Formula  Functional  Remark  low-frequency dielectric constant
non-crystalline Zr0.61Si0.39O1.479N0.347  ML-r2SCAN  a learned potential made the glass  16.0
non-crystalline 57.8SiO2–13.3B2O3–21.7CaO–7.2Y2O3 (mol%)  ML-r2SCAN  a learned potential made the glass  7.03
non-crystalline 67.9SnO2–19In2O3–13.1GeO2 (mol%)  ML-r2SCAN  a learned potential made the glass  14.6
non-crystalline 50La2O3–41.3HfO2–8.7Sc2O3 (mol%)  ML-r2SCAN  a learned potential made the glass  23.9
non-crystalline 66.4B2O3–23SiO2–10.6Y2O3 (mol%)  ML-r2SCAN  a learned potential made the glass  5.28
amorphous Te71Mg29 oxide  ML-r2SCAN  a learned potential made the glass  16.6
non-crystalline 83HfO2–17TiO2 (mol%)  ML-r2SCAN  a learned potential made the glass  20.6
non-crystalline 53.8Al2O3–46.2ZnO (mol%)  ML-r2SCAN  a learned potential made the glass  9.4